According to ML-r²SCAN+rVV10 shifted to the HSE06 gap, Rb2Pb2Se3 (P21/c) has a linear absorption coefficient (direct transitions, 589 nm) of 2.5 per μm. At the ML-r²SCAN shifted to the HSE06 gap level, Cu2Hg3SiS6 (P212121) shows a linear absorption coefficient (direct transitions, 589 nm) of 7.0 per μm.